Neural-network predictions for possibly hypothetical materials.

compound, symmetry, method, effective mass (holes) [m0]
CuLuBaSe3, Pnma, ML-r²SCAN, 0.84
Sr5B2PbN6, P3m1, ML-r²SCAN, 2.72
K6AtCl5, C2/m, ML-r²SCAN+rVV10, 3.9
NbTeSCl, Pnma, ML-r²SCAN+rVV10, 1.40